Machine-learning estimates, not calculations

cadmium selenide (111)A (F-43m) on top of strontium chloride (111) (Fm-3m) by ML-estimated r2SCAN+rVV10 -> work of separation 0.26 J/m²
Pm-3m RuAl(110) on P4mm BaTiO3(210) by ML-estimated r2SCAN+rVV10 (remark: this method failed a lab check: work of separation) -> work of separation 1.75 J/m²
molybdenum disilicide (101) (I4/mmm) on top of Sb2Te2Se(0001) (R-3m) by ML-estimated r2SCAN+rVV10 (remark: this method failed a lab check: work of separation) -> work of separation 0.67 J/m²
Nb3Se4(10-10) (P6_3/m) on top of niobium phosphide (001) (I4_1md) by ML-estimated r2SCAN+rVV10 -> work of separation 2.69 J/m²